Learned estimates of DFT results for known or invented materials (not simulated directly):

ML-r2SCAN with HSE06 band edges gives Ti5Si3 on CdS (10-10) (remark: this method failed a lab check) an electron Schottky barrier of 0.1 eV.
ML-r2SCAN+rVV10 predicts that Al2O3/CaO-doped HfO2 glass (13.6 mol% Al2O3 and 6.8 mol% CaO) (remark: a learned potential made the glass) has a Young's modulus of elasticity of 146 GPa.
ML-r²SCAN gives Ta5Ga7Ge7 [Amm2, #38] a formation energy from the elements of -0.2 eV atom⁻¹.
ML-r²SCAN gives VGeTc4 [Immm, #71] a rigidity modulus of 114 GPa.